Learned estimates of DFT results for possibly hypothetical materials:

When PbGa2Te4 [I422] is calculated with ML-HSE, the predicted band gap is 1.11 eV.
When YBi2InO6 [P2_1/c] is calculated with ML-r²SCAN, the predicted band gap is 3.41 eV.
When the PtTe/single-layer GaSe contact is calculated with ML-r2SCAN+rVV10, the unrelaxed work of separation is 0.28 J/m².
We ran ML-r²SCAN on Na2BeSnSe4 [I-4] and found that its hole mass is 0.84 m_e.
When Si0.66Mg0.29Ti0.05O1.308N0.268 glass is calculated with ML-r²SCAN (remark: a learned potential made the glass), the formation energy is -2.57 eV/atom.
We ran ML-r²SCAN on Y3Co2Re6Si6C3 [Ima2] and found that its resistivity at 300 K is 136 μΩ cm.
We ran ML-r²SCAN on Pb and O on each other's sites in lead(II) oxide (PbO) [I4/mcm] (charge: 0) and found that its energy to exchange two nearby atoms is 6.46 eV.
When a (010) slab of Ni2Sn2GePd4 [Ima2] is calculated with ML-r²SCAN, the work function is 4.59 eV.
We ran ML-r²SCAN on cesium orthotitanate (Cs4TiO4) [Aea2] and found that its mean electron effective mass is 0.59 electron masses.
We ran ML-r2SCAN+rVV10 on Fd-3m PrMg2(100) on P-4m2 AlGaP2(001) [zincblende (100)] (remark: this method failed a lab check) and found that its work of separation is 2.09 J/m².
When Sr4Au5In [P4/mmm] is calculated with ML-r²SCAN, the plasma frequency is 4.84 eV.
When the (20-1) surface of Ga2CuTe3 [C2/m] is calculated with ML-r2SCAN+rVV10, the ionization potential is 5.00 eV.